{"compound": "amorphous Ta0.7La0.3O1.89N0.21 on monolayer WS2", "method": "ML-r2SCAN with hybrid band edges", "remark": "a learned potential made the glass; this method failed a lab check", "electron barrier [eV]": 1.37}
{"compound": "GaAs–a-Nb0.7Hf0.3O2.35 interface", "method": "ML-r2SCAN with hybrid band edges", "remark": "a learned potential made the glass; this method failed a lab check", "electron barrier [eV]": 0.78}
{"compound": "4H-SiC–a-Al0.5Ga0.5O0.91N0.39 interface", "method": "ML-r2SCAN with hybrid band edges", "remark": "a learned potential made the glass; this method failed a lab check", "electron barrier [eV]": -0.44}
{"compound": "GaN–a-Sc0.6La0.4O1.5 interface", "method": "ML-r2SCAN with hybrid band edges", "remark": "a learned potential made the glass; this method failed a lab check", "electron barrier [eV]": 1.74}
{"compound": "InGaAs2–a-Si0.8P0.2O2.1 interface", "method": "ML-r2SCAN with hybrid band edges", "remark": "a learned potential made the glass; this method failed a lab check", "electron barrier [eV]": 4.63}
{"compound": "amorphous P0.8Ta0.2O1.7 on monolayer MoS2", "method": "ML-r2SCAN with hybrid band edges", "remark": "a learned potential made the glass; this method failed a lab check", "electron barrier [eV]": 2.09}
{"compound": "amorphous Ga0.6Si0.4O1.7 on InGaP2", "method": "ML-r2SCAN with hybrid band edges", "remark": "a learned potential made the glass; this method failed a lab check", "electron barrier [eV]": 1.20}
{"compound": "amorphous Nb0.9Ga0.1O2.4 on GaN", "method": "ML-r2SCAN with hybrid band edges", "remark": "a learned potential made the glass; this method failed a lab check", "electron barrier [eV]": 0.83}